Machine-learning estimates, not calculations

{"compound": "NbRu(110)/HfTe5(021) stack", "method": "estimated r2SCAN+rVV10", "W_sep [J m⁻²]": 2.19}
{"compound": "SrCO3(001)/SiC(111)A [F-43m] stack", "method": "estimated r2SCAN+rVV10", "W_sep [J m⁻²]": 1.37}
{"compound": "SrAg5(10-10)/Nb6C5(11-1) stack", "method": "estimated r2SCAN+rVV10", "W_sep [J m⁻²]": 2.31}
{"compound": "Ni2Si(001)/Ta3Al2C(110) stack", "method": "estimated r2SCAN+rVV10", "W_sep [J m⁻²]": 4.52}
{"compound": "SrNb4O6(001)/BaGeO3(001) stack", "method": "estimated r2SCAN+rVV10", "remark": "this method failed a lab check: work of separation", "W_sep [J m⁻²]": 0.99}
{"compound": "hexagonal La(0001)/Pt(111) stack", "method": "estimated r2SCAN+rVV10", "W_sep [J m⁻²]": 4.58}
{"compound": "Pd16S7(110)/CoSb3(110) stack", "method": "estimated r2SCAN+rVV10", "remark": "this method failed a lab check: work of separation", "W_sep [J m⁻²]": 2.55}
{"compound": "Ti5Si4(001)/Ti(10-10) stack", "method": "estimated r2SCAN+rVV10", "W_sep [J m⁻²]": 4.5}
{"compound": "Os(10-11)/YRh2(100) stack", "method": "estimated r2SCAN+rVV10", "W_sep [J m⁻²]": 4.51}
{"compound": "Bi2GeO5(110)/WO3(001) stack", "method": "estimated r2SCAN+rVV10", "W_sep [J m⁻²]": 0.34}
{"compound": "BaSnO3(100)/LiAlSi(100) stack", "method": "estimated r2SCAN+rVV10", "W_sep [J m⁻²]": 3.24}
{"compound": "AgGaS2(101)/cubic CdS(100) stack", "method": "estimated r2SCAN+rVV10", "W_sep [J m⁻²]": 0.92}
{"compound": "ErMg(111)/SrPd5(10-10) stack", "method": "estimated r2SCAN+rVV10", "W_sep [J m⁻²]": 4.15}
{"compound": "Ti3O(0001)/PaN(111) stack", "method": "estimated r2SCAN+rVV10", "W_sep [J m⁻²]": 3.81}
{"compound": "P6/mmm NbAu2(10-11) on P213 PdGa(110)", "method": "estimated r2SCAN+rVV10", "W_sep [J m⁻²]": 2.9}
{"compound": "Pd3Sn(100)/SnS(100) stack", "method": "estimated r2SCAN+rVV10", "remark": "this method failed a lab check: work of separation", "W_sep [J m⁻²]": 1.73}
{"compound": "Ti3Se4(10-10)/NiAs(10-10) stack", "method": "estimated r2SCAN+rVV10", "W_sep [J m⁻²]": 1.49}
{"compound": "Ni(110)/WC(10-11) stack", "method": "estimated r2SCAN+rVV10", "W_sep [J m⁻²]": 4.3}
{"compound": "LaTe(100)/FeNi(100) stack", "method": "estimated r2SCAN+rVV10", "W_sep [J m⁻²]": 2.01}
{"compound": "ScAuSn(100)/WS2(0001) stack", "method": "estimated r2SCAN+rVV10", "W_sep [J m⁻²]": 0.5}
{"compound": "V5Si3(110)/CrO2(100) stack", "method": "estimated r2SCAN+rVV10", "W_sep [J m⁻²]": 3.63}
{"compound": "Ta2Ni(101)/TaC(100) stack", "method": "estimated r2SCAN+rVV10", "W_sep [J m⁻²]": 4.08}
{"compound": "Fm-3m Yb(100) on Pna21 MgGeN2(010)", "method": "estimated r2SCAN+rVV10", "remark": "this method failed a lab check: work of separation", "W_sep [J m⁻²]": 2.18}
{"compound": "CaCd2P2(10-11)/Sr2In2O5(100) stack", "method": "estimated r2SCAN+rVV10", "W_sep [J m⁻²]": 1.3}
{"compound": "Ta2GaC(0001)/YPtSb(110) stack", "method": "estimated r2SCAN+rVV10", "remark": "this method failed a lab check: work of separation", "W_sep [J m⁻²]": 3.14}
{"compound": "Fe(111)/MoB2(01-12) stack", "method": "estimated r2SCAN+rVV10", "W_sep [J m⁻²]": 4}
{"compound": "Fm-3m Pd(111) on I-42d CuBSe2(103)", "method": "estimated r2SCAN+rVV10", "remark": "this method failed a lab check: work of separation", "W_sep [J m⁻²]": 1.63}
{"compound": "Pnnm RuAs2(001) on P6322 CaTa4O11(11-20)", "method": "estimated r2SCAN+rVV10", "W_sep [J m⁻²]": 1.18}
{"compound": "R-3 ZnPtF6(01-12) on Pm-3m K3OI(110)", "method": "estimated r2SCAN+rVV10", "W_sep [J m⁻²]": 0.94}
{"compound": "Mo3Ga(100)/HoS(100) stack", "method": "estimated r2SCAN+rVV10", "W_sep [J m⁻²]": 2.11}
{"compound": "Sm2O2S(0001)/KPrTe2(10-14) stack", "method": "estimated r2SCAN+rVV10", "W_sep [J m⁻²]": 0.6}
{"compound": "CoS2(100)/Bi2GeO5(110) stack", "method": "estimated r2SCAN+rVV10", "remark": "this method failed a lab check: work of separation", "W_sep [J m⁻²]": 0.45}